Values estimated by a neural network for possibly hypothetical materials (not simulated directly)

NiAl(110) on top of scheelite-structured PbWO4(101) by ML-r²SCAN+rVV10 with HSE06 band edges → Schottky barrier to the conduction band 1.7 eV